Properties predicted by machine learning for materials that may not exist (not first-principles results).

| Formula | Space group | Functional | Valence band DOS mass [m0] |
|---|---|---|---|
| LiPuTl$_{13}$Fe$_6$Cl$_{34}$ | P$\bar{1}$ | ML-r²SCAN+U+rVV10 | 6.7 |
| Fr$_{16}$Y$_7$LuH$_5$F$_{35}$ | C2/c | ML-DFT (r2SCAN) | 12.9 |
| Ca$_3$As$_2$S$_8$ | P2$_1$/c | ML-r²SCAN+rVV10 | 2.18 |
| C6H5Br3S | C2/c | ML-r²SCAN+rVV10 | 4.7 |
| O$_{12}$H$_{40}$As$_2$Mn$_3$N$_8$S$_8$ | P$\bar{1}$ | ML-r²SCAN+rVV10 | 9.6 |
| MnInAlSe$_4$ | I$\bar{4}$ | ML-r²SCAN+rVV10 | 3.68 |
| K2CsUSe4 | P2/m | ML-r²SCAN+rVV10 | 4.2 |
| Nd$_3$AsSe$_3$ | R3c | ML-r²SCAN+rVV10 | 1.00 |
| Na$_3$Cr$_3$GeS$_8$ | R$\bar{3}$m | ML-DFT (r2SCAN) | 4.8 |
| La8Mg3O16 | P-1 | ML-DFT (r2SCAN) | 6.3 |
| NbMgCl$_6$ | P$\bar{3}$1m | ML-r²SCAN+U+rVV10 | 11.3 |
| Cs$_5$Li$_5$Hf$_3$Th$_2$Te$_{15}$ | Cmcm | ML-r²SCAN+rVV10 | 1.10 |
| Li$_8$Zn$_2$As$_2$Se$_3$ | R$\bar{3}$m | ML-r²SCAN+rVV10 | 1.59 |
| BaGeHfSe4 | P21/m | ML-r²SCAN+rVV10 | 1.33 |
| RaSr2La2Al6O15 | I4/mmm | ML-DFT (r2SCAN) | 4.1 |
| CdAu$_2$F$_8$ | C2/m | ML-r²SCAN+rVV10 | 8.0 |